Predictions of a model fitted to DFT for possibly hypothetical materials (not first-principles results).

compound	space group	case	method	remark	result
ordered Mn5Al1.5Ga1.5	P63/mcm, hexagonal	Ga/Mn site exchange, charge: 0	ML-DFT (r2SCAN)	-	formation energy of a close antisite pair 0.39 eV
BaMg3TiN4	Cm, monoclinic	Na incorporated on the Ba sublattice (NaBa)	ML-hybrid DFT (HSE06)	further charges may be stable	(−/0) defect level above the top of the valence band 0.36 eV
P63/mmc Er(0001) on Pm-3m YAg(110), fit 3	-	-	ML-r2SCAN+rVV10	this method failed a lab check	work per unit area to separate the interface into two free surfaces 2.29 J/m²
La6Pd13Sn	I4/mcm	-	ML-DFT (r2SCAN)	-	G 26.6 GPa
Ti2AlN(0001) [P63/mmc]/YCuO2(10-10) [P63/mmc]	-	-	ML-r2SCAN+rVV10	this method failed a lab check	work per unit area to separate the interface into two free surfaces 3.01 J/m²
Na2Pb2MgO6	C2/m, monoclinic	(110) surface	ML-DFT (r2SCAN)	-	E_surf 0.76 J/m²
Y2SiO5(11-1) [C2/c] with a TiO2(101) [I41/amd] overlayer	-	-	ML-r2SCAN+rVV10 with HSE06 band edges	-	valence-band offset (film minus the substrate) -0.12 eV
MgMnAl2O6	R3, rhombohedral	-	ML-hybrid DFT (HSE06)	-	high-frequency dielectric constant 4.14
amorphous La82Si9Zr9 oxide	-	-	ML-r2SCAN+rVV10	a learned potential made the glass	energy of formation ΔE_f -3.66 eV atom⁻¹
non-crystalline Co30Nb32P38	-	-	ML-r2SCAN with HSE06's shift	a learned potential made the glass; this method failed a lab check	estimated Tauc gap 3.02 eV
Hf0.5Ge0.27Y0.23O1.885 glass	-	-	ML-DFT (r2SCAN)	a learned potential made the glass	dielectric constant κ (static) 15.7
amorphous Sn50Ga41In9 oxide	-	-	ML-r2SCAN+rVV10	a learned potential made the glass	energy of formation ΔE_f -1.84 eV atom⁻¹
Mg(SO3)2·6H2O	P21/c, monoclinic	-	ML-hybrid DFT (HSE06)	-	estimated band gap E_g 7.51 eV
Cu3InS4	I-42m, tetragonal	-	ML-r2SCAN+D4	-	compression modulus 84 GPa
Si15H10ClNO2	P-1	-	ML-r2SCAN+rVV10	-	estimated band gap E_g 1.80 eV
Y0.5Bi0.5Al0.75Sc0.25O3–PbSnO3 heterointerface grown on AgNbO3(001)	-	-	an ML model of a dielectric-dependent hybrid with spin–orbit coupling	this method failed a lab check	conduction-band offset (second layer minus the first layer) -1.13 eV
WC/Si(110) stack	-	-	ML-r2SCAN with HSE06 band edges	this method failed a lab check	E_c − E_F at the interface 0.42 eV
Ge19Se63Zn18 glass	-	-	ML-r2SCAN+rVV10	a learned potential made the glass	volumetric mass density 4.42 g/cm³
AuCdF5	C2/c	-	ML-DFT (r2SCAN)	-	effective mass of electrons 3.6 m_e
Ge0.72Si0.16Bi0.12O1.94 glass	-	-	ML-r2SCAN+rVV10	a learned potential made the glass	Young's modulus 44.5 GPa
Th3Zn4Bi6TeO24	P21, monoclinic	-	ML-hybrid DFT (HSE06)	-	estimated band gap E_g 1.34 eV
Yb4TaV3O16	P42/m, tetragonal	-	ML-DFT (r2SCAN)	-	effective mass of electrons 48 m_e
Sr2CdAs2	Ibam	-	ML-r2SCAN+rVV10	without LO-TO splitting	ω_max(Γ) 196 cm-1
MoNi2Ru	P4/mmm	-	ML-DFT (r2SCAN)	-	plasma energy ħω_p 4.89 eV